Learned estimates of DFT results for real and hypothetical materials (not first-principles results):

Task: estimate the ML-DFT (r2SCAN) result for RbAg₂Cr₃ in Cmmm.
Answer: phonon-limited resistivity at 300 K 45.8 μΩ cm

Q: What does ML-DFT (r2SCAN) give for the (011̄) surface of Sr₅Y₈Mg₂Sb₂O₂₄ in P1̄?
A: The surface energy is 1.22 J/m2.